These calculated values have been blurred a little, so none is exact

## m-HfO₂, Lu–Al defect pair (Lu_Hf–Al_Hf)
approximate HSE06 results
association energy (positive if bound) for Al_Hf⁻ + Lu_Hf⁻ → (Al_Hf–Lu_Hf)²⁻: -0.32 eV